A fitted model's guesses for materials that may not exist.

1. GaSb/In0.375Al0.625As0.6875Sb0.3125, pseudomorphic on InP(001): ML-HSE06+SOC (remark: this method failed a lab check) valence band offset Ev(GaSb) − Ev(In0.375Al0.625As0.6875Sb0.3125) 0.8 eV
2. GaAs0.5Sb0.5/Al0.5Ga0.5As0.4375Sb0.5625, pseudomorphic on Zn0.375Cd0.625Se(001): ML-HSE06+SOC (remark: this method failed a lab check) valence band offset Ev(GaAs0.5Sb0.5) − Ev(Al0.5Ga0.5As0.4375Sb0.5625) 0.2 eV
3. AlAs/In0.9375Al0.0625P on ZnS0.3125Te0.6875(110): ML-HSE06+SOC (remark: this method failed a lab check) valence band offset Ev(AlAs) − Ev(In0.9375Al0.0625P) 0.0 eV
4. GaAs0.6875Sb0.3125/Ge, pseudomorphic on GaAs(001): ML-HSE06+SOC (remark: this method failed a lab check) valence band offset Ev(GaAs0.6875Sb0.3125) − Ev(Ge) -0.1 eV
5. In0.4375Ga0.5625As/AlP, pseudomorphic on In0.25Ga0.75As(001): ML-HSE06+SOC (remark: this method failed a lab check) valence band offset Ev(In0.4375Ga0.5625As) − Ev(AlP) 0.8 eV
6. In0.3125Ga0.6875As/Si0.9375Ge0.0625 on GaAs(001): ML-HSE06+SOC (remark: this method failed a lab check) valence band offset Ev(In0.3125Ga0.6875As) − Ev(Si0.9375Ge0.0625) 0.2 eV
7. GaN/In0.3125Al0.3125Ga0.375N, pseudomorphic on GaN(0001): ML-HSE06+SOC (remark: this method failed a lab check) valence band offset Ev(GaN) − Ev(In0.3125Al0.3125Ga0.375N) -0.1 eV
8. GaAs0.25P0.75/GaAs, pseudomorphic on In0.875Al0.125P(001): ML-HSE06+SOC (remark: this method failed a lab check) valence band offset Ev(GaAs0.25P0.75) − Ev(GaAs) -0.2 eV